A fitted model's guesses for materials that may not exist (not calculations).

At the ML-HSE06 on a learned potential's paths level, Va(O) migration in YO4N (I4/m, #87) (ion charge: -2, path: the easiest) shows an activation energy for migration of 0.63 eV. At the ML-DFT-r2SCAN level, Zn deposited on CdTe (110) shows an interfacial energy σ of 0.52 J/m^2.